Neural-network predictions (not calculations)

| Formula | Symmetry | Functional | Spin splitting of the conduction band [meV] |
|---|---|---|---|
| cubic TaRuAs | F4̄3m, No. 216 | ML-r2SCAN + SOC | 0.0 |